Estimates, from a fitted model

Columns: ML-estimated band gap [eV]; ML-estimated indentation hardness [GPa]; ML-estimated Young modulus [GPa]; ML-estimated thermal conductivity [W/(cm K)]; ML-estimated mean atomic volume [Å³]
neodymium sodium tungsten oxide (NdNaW2O8) 4.3, 4.5, 97, 0.025, 13.21
GaAs0.15N0.85 2.2, 14, 235, 0.25, 12.80
MgNiTe4O10 3.5, 5.3, 90, 0.016, 13.96
Y3Cu3SbS10 1.4, 3.0, 71, 0.012, 21.0
Na2.82K0.3PO4 6.1, 2.6, 68, 0.017, 12.69
calcium zinc oxide (Ca5ZnO6) 5.6, 6.4, 175, 0.046, 13.19
strontium iridium oxide (Sr7Ir6O19) 0.33, 9, 143, 0.026, 12.64
R-3 Li3CaRb0.1Na0.9O3 5.8, 3.5, 121, 0.038, 10.99
ZnS0.33Te0.67 2.3, 1.6, 71, 0.044, 25.0
europium tin oxide (Eu12SnO20) 3.6, 8, 144, 0.030, 14.94
Ca0.2Sr0.8WO4 4.6, 4.2, 89, 0.025, 13.97
cesium lanthanum zinc sulfide (Cs5LaZn4S8) 3.5, 1.7, 37.9, 0.0057, 29.3
lead strontium sulfide (Pb0.86Sr0.14S) 1.1, 1.0, 69, 0.008, 26.4
MnH5CN2Cl3 4.3, 1.0, 22.6, 0.015, 13.92
cobalt magnesium iridium oxide (Co0.67Mg0.33IrO3) 0.9, 13, 186, 0.065, 10.43
Co2Ni3O6 1.8, 7.6, 179, 0.10, 9.58